Estimates, from a fitted model

# ML-estimated direct bandgap [eV]; ML-estimated modulus of compression [GPa]; ML-estimated energy of formation [eV/atom]
NaZnSe2 1.76 31.3 -0.9
ZnK2C2 (space group #164) 2.69 27.3 0.04
Tl6P10Pb 0.92 37.7 -0.04
Mg2Si0.99Ge0.01Se4 (space group #62) 3.14 50 -1.1
Ga0.7Fe1.3O3 2.64 193 -1.9
ErAgS2 3.15 65 -1.5
Ge2OSe (space group #62) 1.70 31.8 -0.73
RuBrO 1.09 36.4 -0.8
HfTe2Br12 2.71 10.7 -0.79
IrSnV 1.68 158 -0.41
AuTmBaSe3 2.17 50 -1.7
Ti0.1Hf0.9N1.2 1.66 240 -1.9
NdCsCdSe3 2.88 24.1 -1.6
Ga2CuAsSe2 (space group #119) 1.12 67 -0.52
Cs0.03AlTl0.97Cl4 5.96 11.9 -1.7
VTbTe3O10 2.96 52 -1.9
AgLiN2O4 (space group #43) 3.54 24.1 -0.54
ZnH2La4S6N4 2.57 64 -1.4
NdMoN3 1.99 166 -1.0
Cs5TaO5 3.57 31.8 -2.2
LiSiBiO4 4.37 69 -2.3
LiTa3Bi4S0.36O11.64 3.23 91 -2.2
germanium monoxide 3.17 39.6 -1.4
Sn0.97In0.03S 1.27 33.1 -0.51